Estimates for ideal, clean interfaces

Within ML-r2SCAN+rVV10, the NbP(103)/TiTe2(0001) interface is found to have a work of separation of 0.57 J/m².
Within ML-r2SCAN+rVV10, I-42d CuInS2(110) on P4/nmm NdOCl(001) is found to have a work of separation of 0.29 J/m².
Within ML-r2SCAN+rVV10, the Ni3Sn4(20-1)/NaScO2(10-11) interface (remark: this method failed a lab check: work of separation) is found to have a work of separation of 0.82 J/m².
the CrB(010)/CoGa(110) interface was studied in ML-r2SCAN+rVV10, where its work of separation equals 4.09 J/m².
the CuMnAs(001)/Cs2PbCl6(100) interface was studied in ML-r2SCAN+rVV10 (remark: this method failed a lab check: work of separation), where its work of separation equals 0.44 J/m².
the V3B2(110)/δ-NbN(100) interface was studied in ML-r2SCAN+rVV10, where its work of separation equals 3.94 J/m².
Within ML-r2SCAN+rVV10, the YCu5(10-10)/ZnGeP2(110) interface (remark: this method failed a lab check: work of separation) is found to have a work of separation of 2.33 J/m².
Within ML-r2SCAN+rVV10, C2/m Ga2O3(100) on Pna21 ZnCl2(010) is found to have a work of separation of 0.62 J/m².